# Output of a DFT surrogate for known or invented materials

When the (0001) surface of BaSb2O6 in P-31m (from the bulk band edges) is calculated with ML-DFT-r2SCAN, the ionization energy is 4.8 eV.
When the (111) surface of Mg9Al4Ga2Fe9 in Pmmm is calculated with ML-DFT-r2SCAN, the work function is 3.7 eV.
We ran ML-DFT-r2SCAN on Ca3AgZn in Cmcm and found that its bulk modulus is 30 GPa.
We ran ML-DFT-r2SCAN on Mg2Sn3O8 in C2/m and found that its mean lattice thermal conductivity with one isotope of each element at 300 K by the Boltzmann equation in r2SCAN is 15 W/(m K).
We ran ML-r²SCAN+rVV10 with HSE06 band edges on a film of Fm-3m Pd(100) on P42/mnm ZnF2(101) (remark: this method failed a lab check) and found that its electron barrier is 2.2 eV.
We ran ML-DFT-r2SCAN on the (100) surface of Ni16Ge3B9 in C2/m and found that its surface energy is 1.6 J/m2.
When HfZnGa2 in P4/mmm is calculated with ML-DFT-r2SCAN, the formation energy is -0.4 eV/atom.
We ran ML-r²SCAN+U on the (010) surface of Gd3AlO6 in P-1 and found that its surface energy is 1.1 J/m2.
We ran ML-DFT-r2SCAN on Ti2Pd8Au in C2/m and found that its plasma frequency is 3.0 eV.
When amorphous gallium-magnesium-germanium-sulfur (18 at.% Ga, 16 at.% Mg, 22 at.% Ge and 44 at.% S) is calculated with ML-r²SCAN+D3 (remark: a learned potential made the glass), the estimated gap without tail states is 2.0 eV.
When HgMn6O13 in P-6 is calculated with ML-r²SCAN+U, the mean electron effective mass is 3 m_e.
We ran ML-DFT-r2SCAN on NbPd2Zn in P21212 and found that its formation energy is -0.4 eV/atom.